ML-HSE06 gives a Sb_Sn center in TiSn3O5 (P4mm) (remark: further charges may be stable) an E(+1/0) - E_VBM of 1.53 eV.
ML-r2SCAN gives the diamond(001)–VH2 interface an interfacial energy per unit area (γ_int) of 3.39 J m⁻².
ML-r²SCAN+rVV10, quasi-harmonic to first order predicts that Fe2SBr2 (C2) has a r²SCAN orientation-averaged coefficient of linear thermal expansion at 300 K of 17.1 ppm/°C.
ML-r2SCAN gives the Ni(Cd) alloy at 550 K a grain boundary segregation free energy of -0.73 eV.
ML-r2SCAN gives a (001)-oriented surface of Ir8SbGa5As (P4mm) a specific surface energy of 0.35 J m⁻².
ML-r2SCAN predicts that Hf0.48La0.34Mg0.18O1.65 glass (remark: a learned potential made the glass) has a dielectric constant κ (static) of 20.5.
ML-r²SCAN+rVV10 gives MoSi2(101) grown on WS2(0001) (remark: this method failed a lab check) a work per unit area to separate the interface into two free surfaces of 0.37 J m⁻².
ML-HSE06 gives AgInHfS4 (P4122) an estimated band gap of 1.67 eV.